Estimated by a model fitted to DFT

- cubic InP(110) covered by NaCl-type HoN(100): surrogate r²SCAN+rVV10 work of separation 0.66 J/m²
- P6/mmm ScB2(10-11) on Pm-3m TiRe(110): surrogate r²SCAN+rVV10 work of separation 4.49 J/m²
- Ga(010) on ZrSi(111) (FeB structure): surrogate r²SCAN+rVV10 (remark: this method has passed no lab check, and failed one on pairs that react) work of separation 2.29 J/m²
- cubic CoSi2(111) covered by antiperovskite Ti3AlC(111): surrogate r²SCAN+rVV10 work of separation 3.94 J/m²
- Cmcm YGe(111) on R-3m LiPb(10-11): surrogate r²SCAN+rVV10 work of separation 1.24 J/m²
- orthorhombic HfGeTe4(010) covered by cubic GaN(110): surrogate r²SCAN+rVV10 work of separation 0.28 J/m²
- OsO2(101) (rutile structure) with a Fe(110) overlayer: surrogate r²SCAN+rVV10 (remark: this method has passed no lab check, and failed one on pairs that react) work of separation 3.88 J/m²
- orthorhombic Cs2Se3(110) covered by tetragonal FePd(101): surrogate r²SCAN+rVV10 (remark: this method failed a lab check: work of separation) work of separation 1.11 J/m²
- R-3m BaGeF6(01-12) on P41212 TeO2(100): surrogate r²SCAN+rVV10 work of separation 0.46 J/m²
- Cmcm CaTi2O4(010) on I41/amd GdVO4(110): surrogate r²SCAN+rVV10 (remark: this method failed a lab check: work of separation) work of separation 1.95 J/m²
- CaTiO3(100) (orthorhombic perovskite structure) with a Nb(110) overlayer: surrogate r²SCAN+rVV10 (remark: this method failed a lab check: a work of adhesion's change between two substrates) work of separation 2.06 J/m²
- tetragonal La2O2Te(101) covered by cubic TaC(100): surrogate r²SCAN+rVV10 (remark: this method failed a lab check: work of separation) work of separation 0.66 J/m²
- NaCl-type ThSe(100) covered by tetragonal PdHg(110): surrogate r²SCAN+rVV10 work of separation 1.6 J/m²
- Fm-3m Pt(100) on P-3m1 Co2AlSi2(01-11): surrogate r²SCAN+rVV10 work of separation 5.06 J/m²
- Ibam SiSe2(010) on R-3m CuCrO2(1-102): surrogate r²SCAN+rVV10 work of separation 0.46 J/m²
- Pm-3m BaMoO3(100) on Pnma SrZrO3(001): surrogate r²SCAN+rVV10 (remark: this method failed a lab check: work of separation) work of separation 1.54 J/m²
- PbFCl-type LaSF(001) covered by tetragonal CaO2(001): surrogate r²SCAN+rVV10 work of separation 0.42 J/m²
- rhombohedral TlSbTe2(0001) covered by α-W(111): surrogate r²SCAN+rVV10 (remark: this method failed a lab check: work of separation) work of separation 1.53 J/m²
- tetragonal Hf2Ge(211) covered by hexagonal Ta4AlC3(0001): surrogate r²SCAN+rVV10 work of separation 4.37 J/m²
- D8m V5Si3(101) covered by D0a Cu3Al(100): surrogate r²SCAN+rVV10 work of separation 3.44 J/m²
- α-Ta(111) covered by cubic MgAu(100): surrogate r²SCAN+rVV10 work of separation 3.53 J/m²
- cubic Xe(100) covered by orthorhombic Zn2SnO4(001) [spinel (100)]: surrogate r²SCAN+rVV10 work of separation 0.22 J/m²
- orthorhombic SrSi6N8(010) covered by hexagonal Hf(0001): surrogate r²SCAN+rVV10 (remark: this method failed a lab check: work of separation) work of separation 3.45 J/m²
- cubic YMg(100) covered by cubic YZn(110): surrogate r²SCAN+rVV10 work of separation 2.01 J/m²